Output of a DFT surrogate (not simulated directly).

ML-r²SCAN+rVV10 predicts that a tetragonal magnesium mercury cadmium selenide Mg2HgCdSe4(130) slab [I-4] has a surface energy of 0.60 J/m2. ML-DFT-r2SCAN predicts that a tetragonal SiSe2(310) slab [P42/mnm] has a surface energy of 0.04 J/m2. ML-r²SCAN+rVV10 gives a tetragonal thallium chloride TlCl(111) slab [P4/nmm] a surface energy of 0.26 J/m2. ML-DFT-r2SCAN gives a tetragonal Cs-Sc-Ga compound CsSc4Ga4(310) slab [I4/m] a surface energy of 0.82 J/m2. ML-r²SCAN+rVV10 predicts that the (210) surface of RuO2 [Pa-3] has a surface energy of 2.12 J/m2. ML-DFT-r2SCAN predicts that a tetragonal La-Ir-Al compound LaIr4Al(110) slab [P4/mmm] has a surface energy of 1.81 J/m2. ML-DFT-r2SCAN gives a monoclinic lanthanum indium aluminum nitride La11InAl12N24(11-1) slab [Pm] a surface energy of 1.35 J/m2. ML-r²SCAN+rVV10 predicts that an orthorhombic Sb2SeS2(103) slab [Pnma] has a surface energy of 0.26 J/m2.